# ML estimates (not calculations)

Within ML-DFT-HSE06, MgZn4Ga4O11 (P-3) is found to have a predicted band gap of 3.47 eV. the junction between AlAs$_{0.4375}$Sb$_{0.5625}$ and In$_{0.875}$Al$_{0.125}$P on a (001) InP substrate was studied in ML-HSE06 + SOC (remark: this method failed a lab check), where its electron barrier from the first layer into the second equals -0.45 eV. NaTiI4 (P2/m) was studied in ML-r2SCAN+U+rVV10, where its hole mass equals 2.81 m_e. Within ML-r2SCAN+rVV10, 1L PbI$_{2}$ supported on Au(111) is found to have a unrelaxed work of separation of 0.40 J/m².